Values estimated by a neural network for possibly hypothetical materials (not calculations):

Formula, Symmetry, Case, Method, Remark, Result
amorphous Ge14Sb6Se76S4, -, -, ML-r2SCAN+rVV10, a learned potential made the glass, density 4.27 g/cm3
Na4UMo4O16, I41/a, -, ML-HSE06 hybrid DFT, -, predicted energy gap 2.90 eV
RbScNb6Al10O26, Pnnm, -, ML-HSE06 hybrid DFT, -, predicted energy gap 2.40 eV
Zr2Ru3Al, P4/mmm, -, ML-r2SCAN meta-GGA, -, incompressibility 200 GPa
Sr2Be2AlZnSbTe6(71-2), Cm, from the bulk band edges, ML-r2SCAN+rVV10, -, ionization potential (IP) 4.58 eV
WB2 on 4H-SiC(000-1), -, -, ML-r2SCAN with HSE06 band edges, this method failed a lab check, Φ_Bn 0.58 eV
amorphous B0.8Ti0.2O1.37N0.15 on top of 4H-SiC, -, -, ML-r2SCAN with hybrid band edges, a learned potential made the glass; this method failed a lab check, conduction-band offset ΔE_c (barrier for electrons) 1.27 eV
Y4SiTeS2, P2/m, -, ML-HSE06 hybrid DFT, -, predicted energy gap 0.00 eV
purple plague (111)/monolayer phosphorene, -, -, ML-r2SCAN+rVV10 with HSE06 band edges, this method failed a lab check, Φ_Bn 0.42 eV
Sn3Sb2N, I4/mmm, -, ML-r2SCAN+rVV10, -, shear modulus μ 33.0 GPa
VWO3, R3c, "neutral v(O), O-rich conditions", ML-r2SCAN meta-GGA, -, E_f 5.53 eV
junction between AlAs0.625P0.375 and Hg0.25Zn0.75S grown on GaAs(110), -, -, ML-HSE06+SOC, this method failed a lab check, conduction-band edge of the second layer above that of the first layer -0.57 eV